Task: estimate the ML-HSE result for rhombohedral CsTaMoN₄ (No. 166).
Answer: predicted band gap 2.3 eV

Task: estimate the ML-r²SCAN result for hexagonal RuIr₂B₃ (No. 189).
Answer: plasma frequency ωp 4.9 eV

Task: estimate the ML-r2SCAN+U result for monoclinic Y₆Ti₅Ni₃O₂₂ (No. 5) (remark: without LO-TO splitting).
Answer: maximum zone-center phonon frequency (no LO-TO splitting) 768 cm^-1

Task: estimate the ML-HSE result for tetragonal PdZnAl (No. 107).
Answer: predicted band gap 0.0 eV

Task: estimate the ML-r²SCAN result for the tetragonal ErPt₂Ga₂(101) surface (No. 129).
Answer: vacuum work function 3.8 eV

Task: estimate the ML-r2SCAN with HSE06 band edges result for Mg on Sn's site in Mg2Sn3O8 (P63mc) (in the growth that favours it most) (remark: further charges may be stable).
Answer: formation energy with the Fermi level at midgap 2.4 eV

Q: What does ML-r2SCAN+rVV10 give for ZrNCl monolayer/Sn(101)?
A: The work per unit area to rigidly separate the interface is 0.3 J/m².

Task: estimate the ML-r2SCAN+rVV10 result for the RuAl(110)/Si-terminated La₂SiO₅(010) interface (remark: this method failed a lab check).
Answer: work of separation 1.0 J/m²

Q: What does ML-r²SCAN give for orthorhombic InTi₃S₅ (No. 38)?
A: The shear modulus G is 30 GPa.

Q: What does ML-r2SCAN+rVV10 with HSE06 band edges give for the CaSe(100)/cubic C(110) heterojunction?
A: The valence band discontinuity ΔEv (positive if higher in CaSe) is 0.3 eV.

Q: What does ML-r²SCAN give for Mg2B2O5 (P21/c)?
A: The optical dielectric constant is 2.7.

Task: estimate the ML-r²SCAN result for an amorphous SiO₂/HfO₂ gate stack with 75% Ca–25% Mo oxide dipole layer (remark: a learned potential made the glass; this method failed a lab check; the HfO2 is largely crystalline).
Answer: gate threshold voltage shift -0.67 V